Estimates for ideal, clean interfaces

Calculations on trigonal MgI2(0001)/orthorhombic RuGa2(010) with ML-predicted r2SCAN+rVV10 yield a work of separation of 0.29 J/m².
With ML-predicted r2SCAN+rVV10, we obtain for Fm-3m Pd(111) on Pm-3m Ca3SnO(100) (remark: this method failed a lab check: work of separation) a work of separation of 1.79 J/m².
Calculations on Fm-3m K2SiF6(110) on Pnma Bi2S3(100) with ML-predicted r2SCAN+rVV10 yield a work of separation of 0.23 J/m².
Calculations on TiAl3-type NbGa3(112)/cubic SrTe(100) with ML-predicted r2SCAN+rVV10 (remark: this method failed a lab check: work of separation) yield a work of separation of 0.84 J/m².
With ML-predicted r2SCAN+rVV10, we obtain for an Au(111) coating on MoO3(100) (remark: this method failed a lab check: a work of adhesion's change between two substrates) a work of separation of 0.45 J/m².
With ML-predicted r2SCAN+rVV10, we obtain for P63/mcm Hf5Al3N(10-11) on Im-3m Fe(110) a work of separation of 3.54 J/m².
With ML-predicted r2SCAN+rVV10, we obtain for hexagonal NbB2(0001)/tetragonal Pt3Ge(101) a work of separation of 5.05 J/m².
Calculations on trigonal IrGe4(10-11)/face-centered cubic Pt(100) with ML-predicted r2SCAN+rVV10 yield a work of separation of 3.83 J/m².
Calculations on A15 Cr3Si(100)/orthorhombic ScSi(111) with ML-predicted r2SCAN+rVV10 yield a work of separation of 3.37 J/m².
Calculations on orthorhombic CuSe2(001)/orthorhombic Ru5Si3(100) with ML-predicted r2SCAN+rVV10 yield a work of separation of 2.79 J/m².
Calculations on face-centered cubic Ni(111)/hexagonal CaAgAs(10-10) with ML-predicted r2SCAN+rVV10 (remark: this method failed a lab check: work of separation) yield a work of separation of 2.61 J/m².
Calculations on face-centered cubic Ag(111)/trigonal TiSe2(0001) with ML-predicted r2SCAN+rVV10 yield a work of separation of 1.03 J/m².
Calculations on Y(0001) on Ta2O5(100) (B-type pentoxide structure) with ML-predicted r2SCAN+rVV10 (remark: this method failed a lab check: a work of adhesion's change between two substrates) yield a work of separation of 2.42 J/m².
Calculations on tetragonal TaAs(001)/pyrochlore Gd2Ti2O7(110) with ML-predicted r2SCAN+rVV10 (remark: this method failed a lab check: work of separation) yield a work of separation of 1.3 J/m².
Calculations on α-V3S(110)/cubic ZrMo2(111) with ML-predicted r2SCAN+rVV10 yield a work of separation of 4.1 J/m².
With ML-predicted r2SCAN+rVV10, we obtain for scheelite HfGeO4(001)/rhombohedral BaTiF6(01-12) a work of separation of 1.07 J/m².
With ML-predicted r2SCAN+rVV10, we obtain for Cmcm BaPd(010) on P-3m1 Ti2O(10-10) a work of separation of 2.01 J/m².
Calculations on Pm-3m VTc(110) on P-3m1 MgCl2(0001) with ML-predicted r2SCAN+rVV10 (remark: this method failed a lab check: work of separation) yield a work of separation of 0.2 J/m².
With ML-predicted r2SCAN+rVV10, we obtain for L12 TmIn3(100)/trigonal Ta2C(10-10) a work of separation of 3.71 J/m².
Calculations on cubic InAs(110)/stannite-type Cu2CdSnTe4(001) with ML-predicted r2SCAN+rVV10 yield a work of separation of 0.43 J/m².
Calculations on monoclinic SrNb2O6(010)/cubic ZnS(110) with ML-predicted r2SCAN+rVV10 yield a work of separation of 0.56 J/m².
Calculations on orthorhombic Pt3Ge2(001)/orthorhombic ZnCl2(100) with ML-predicted r2SCAN+rVV10 (remark: this method failed a lab check: work of separation) yield a work of separation of 0.61 J/m².
Calculations on cubic Cs2PbCl6(111)/hexagonal InN(0001)A with ML-predicted r2SCAN+rVV10 yield a work of separation of 1.32 J/m².
With ML-predicted r2SCAN+rVV10, we obtain for C2/c BiO2(11-1) on Fm-3m CaO(100) a work of separation of 0.84 J/m².
Calculations on cubic HfRu(110)/tetragonal BaO2(001) with ML-predicted r2SCAN+rVV10 (remark: this method failed a lab check: work of separation) yield a work of separation of 4.74 J/m².
Calculations on orthorhombic BaMgF4(010)/tetragonal CuGaSe2(101) with ML-predicted r2SCAN+rVV10 yield a work of separation of 0.27 J/m².
With ML-predicted r2SCAN+rVV10, we obtain for I41md TaP(101) on P-6m2 WC(10-10) a work of separation of 3.32 J/m².
Calculations on rhombohedral MnTiO3(0001)/rhombohedral CaCO3(0001) with ML-predicted r2SCAN+rVV10 yield a work of separation of 1.22 J/m².
Calculations on tetragonal W2B(001)/cubic YSe(100) with ML-predicted r2SCAN+rVV10 yield a work of separation of 2.35 J/m².
Calculations on P63/mmc LaSeF(10-12) on R-3m Bi2GeTe4(0001) with ML-predicted r2SCAN+rVV10 yield a work of separation of 0.38 J/m².
With ML-predicted r2SCAN+rVV10, we obtain for tetragonal TaMoN(001)/cubic BaNbO3(100) a work of separation of 1.45 J/m².
Calculations on C2221 Y3TaO7(110) on P-3m1 MgCl2(0001) with ML-predicted r2SCAN+rVV10 yield a work of separation of 0.33 J/m².